Surrogate-model predictions

{"compound": "HfO2", "space_group": "Pca21", "system": "complex of interstitial H and a single Mo atom replacing Hf at nearest-neighbour separation", "method": "ML-estimated HSE06", "neutral-state association energy [eV]": 1.41}